# Estimates from a network trained on simulations for real and hypothetical materials

We ran ML-DFT-HSE06 on Cd3RbK3F10 [C2/m] and found that its estimated energy gap is 5.77 eV.
When KBaNbS4 [P21/m] is calculated with ML-DFT-HSE06, the estimated energy gap is 3.12 eV.
We ran ML-DFT-HSE06 on InCu3O3 [R-3c] and found that its estimated energy gap is 1.55 eV.
We ran ML-DFT-HSE06 on Al25NdO38 [P-6m2] (remark: 4f levels left out) and found that its estimated energy gap is 2.31 eV.
We ran ML-DFT-HSE06 on MgCeAsN [P4/nmm] and found that its estimated energy gap is 1.12 eV.
We ran ML-DFT-HSE06 on Sn14ZnSi17 [Pm] and found that its estimated energy gap is 0.44 eV.
We ran ML-DFT-HSE06 on Ga13PuKH14 [Cccm] and found that its estimated energy gap is 0.11 eV.
When BaAl2(CO3)2(OH)4·3H2O [P-1] is calculated with ML-DFT-HSE06, the estimated energy gap is 7.08 eV.
We ran ML-DFT-HSE06 on Cu3EuSr2Ge2Sb7 [P-4m2] and found that its estimated energy gap is 0.00 eV.
We ran ML-DFT-HSE06 on MgAl4SiSb6 [I212121] and found that its estimated energy gap is 1.42 eV.
When MnNiO3 [R-3] is calculated with ML-DD-RSH-CAM with spin-orbit coupling, the estimated energy gap is 3.62 eV.
When In4Cd3P6 [C222] is calculated with ML-DFT-HSE06, the estimated energy gap is 1.04 eV.
We ran ML-DFT-HSE06 on MgW6O12 [R-3] and found that its estimated energy gap is 2.73 eV.
We ran ML-DFT-HSE06 on ZnCu3Si10O23F2 [C2/m] and found that its estimated energy gap is 4.47 eV.
We ran ML-DFT-HSE06 on Zn3Ho3Ge2SbO14 [P321] (remark: 4f levels left out) and found that its estimated energy gap is 4.69 eV.
When Cd4Be2YLiTe8 [P-3m1] is calculated with ML-HSEsol, the estimated energy gap is 1.96 eV.
We ran ML-DFT-HSE06 on Re8Po3Te9S4 [C2] and found that its estimated energy gap is 1.04 eV.
We ran ML-DFT-HSE06 on C2H2KN5O2 [P21/c] and found that its estimated energy gap is 4.89 eV.
When TaSn15Te16 [R3m] is calculated with ML-DFT-HSE06, the estimated energy gap is 0.00 eV.
When Li2Gd2Hf8B2TeO25 [P21/c] is calculated with ML-G0W0 with spin-orbit coupling, the estimated energy gap is 5.06 eV.
When TaZr15O32 [I222] is calculated with ML-DFT-HSE06, the estimated energy gap is 1.38 eV.
When ReN2 [C2/m] is calculated with ML-DFT-HSE06, the estimated energy gap is 0.00 eV.
When MoTa3RuIn3Bi8O28 [P1] is calculated with ML-DFT-HSE06, the estimated energy gap is 1.77 eV.
When Be2Ge3CP4 [P-4m2] is calculated with ML-DFT-HSE06, the estimated energy gap is 0.97 eV.